Estimates, from a fitted model

Columns: ML-estimated thermal conductivity [W m⁻¹ K⁻¹]; ML-estimated Debye temperature Θ_D [K]; ML-estimated volume modulus [GPa]; ML-estimated highest phonon frequency [cm⁻¹]; ML-estimated enthalpy of formation [eV per atom]
Mg0.5Mn0.5O is 9, 670, 159, 470, -2.58
Rh3Ni3Sb4 is 16, 290, 154, 268, -0.42
BaFeBiO4 is 1.9, 280, 67, 721, -2.00
AlVIr2 is 14, 360, 263, 317, -0.64
TmBiPt is 2.5, 210, 117, 151, -1.06
Sr5Cu2As6 is 1.7, 270, 53, 215, -0.97
BiPdSSe (P4/nmm) is 0.9, 190, 68, 305, -0.37
YWN3 is 7.4, 370, 94, 957, -1.06
CuCoSnS4 (Fd-3m, No. 227) is 1.9, 320, 84, 368, -0.53
K3Rb2GeAs3 is 0.76, 170, 18.2, 284, -0.54
ZrMn3O8 is 6.4, 630, 200, 762, -2.34
K3NdSe3 is 1.3, 190, 24.4, 193, -1.68
HfGaS is 19, 360, 127, 303, -1.21
Cs2SCl6 is 0.67, 150, 13.3, 380, -1.24
RbAlBr4 (Pnma, No. 62) is 0.51, 120, 9.5, 391, -1.69
Ho3GaS6 is 1.7, 290, 78, 370, -1.99
SnMoSe4 is 3.0, 200, 41.1, 310, -0.47
AsScSe3 is 1.7, 220, 34.6, 300, -0.99
SmSiPd is 7.6, 270, 114, 323, -1.00
Gd1.7Ca0.3Al3.05Ge3 is 16, 300, 73, 342, -0.55
InGeS3 is 1.9, 230, 38.6, 410, -0.61
ZnHfO3 is 4.9, 440, 184, 701, -3.00
Sr2CdSn3As4 is 1.4, 230, 49.9, 199, -0.61
YbSmS3 (Cmcm, No. 63) is 1.4, 270, 82, 315, -2.25